Properties predicted by machine learning

| compound | symmetry | case | method | E_f [eV] |
|---|---|---|---|---|
| Mn₃InN | #221 | neutral point defect V(N), in the nitrogen-rich limit | ML-GGA-PBEsol | 1.9 |
| ScPdSi | #187 | neutral point defect V(Pd), in the palladium-rich limit | ML-r²SCAN | 2.4 |
| nitrosyl tetrafluoroborate | #62 | neutral point defect V(F), in the fluorine-rich limit | ML-r²SCAN+rVV10 | 3.3 |
| MnAl₃ | #2 | neutral point defect V(Al), in the aluminum-rich limit | ML-r²SCAN | 1.2 |
| WFeBi2 | P-3m1 | neutral W vacancy, W-rich | ML-r²SCAN | 0.6 |
| Zn₂Ga₂O₅ | #44 | neutral point defect V(O), in the oxygen-rich limit | ML-r²SCAN | 3.8 |
| TmYO₂BrCl | #156 | neutral point defect V(O), in the oxygen-rich limit | ML-r²SCAN | 7.0 |
| ordered Ga₀.₁₂₅Al₀.₈₇₅N | #8 | neutral point defect V(Al), in the aluminum-rich limit | ML-r²SCAN | 9.5 |
| FeTh₅Se₄ | #12 | neutral point defect V(Se), in the selenium-rich limit | ML-r²SCAN+rVV10 | 4.5 |
| Li₂SrZr₂N₄ | #166 | neutral point defect V(N), in the nitrogen-rich limit | ML-r²SCAN | 3.4 |
| Ta₄Zn₃In₃Te₁₄ | #1 | neutral point defect V(In), in the indium-rich limit | ML-r²SCAN+rVV10 | 0.4 |
| Rb₂Ag₂SnTe₄ | #21 | neutral point defect V(Ag), in the silver-rich limit | ML-r²SCAN+rVV10 | 0.6 |
| Zr₄CP₂ | #189 | neutral point defect V(C), in the carbon-rich limit | ML-r²SCAN | 2.3 |
| Sc₃AsO₆ | #2 | neutral point defect V(Sc), in the scandium-rich limit | ML-r²SCAN | 10.7 |
| lead diselenite | #15 | neutral point defect V(Pb), in the lead-rich limit | ML-r²SCAN | 5.5 |
| NaYRuH6 | F-43m | neutral Na vacancy, Na-rich | ML-r²SCAN | 3.0 |
| CaCd₇Be₈O₁₆ | #82 | neutral point defect V(Cd), in the cadmium-rich limit | ML-r²SCAN | 4.9 |
| Sc12Zn2Fe10RePt | P63/mmc | neutral Sc vacancy, Sc-rich | ML-r²SCAN | 2.2 |
| Ca₅Ge₂N₆ | #139 | neutral point defect V(Ge), in the germanium-rich limit | ML-r²SCAN | 3.7 |
| Ti₁₂MoSn₃ | #47 | neutral point defect V(Mo), in the molybdenum-rich limit | ML-r²SCAN | 2.5 |
| AcCuSe₂ | #14 | neutral point defect V(Ac), in the actinium-rich limit | ML-r²SCAN | 6.8 |
| Sc₃SiTe₂ | #166 | neutral point defect V(Sc), in the scandium-rich limit | ML-r²SCAN+rVV10 | 2.6 |
| W3RuC4 | Fmm2 | neutral C vacancy, C-rich | ML-r²SCAN | 2.2 |
| CaZn2O3 | Cc | neutral Ca vacancy, Ca-rich | ML-r²SCAN | 8.6 |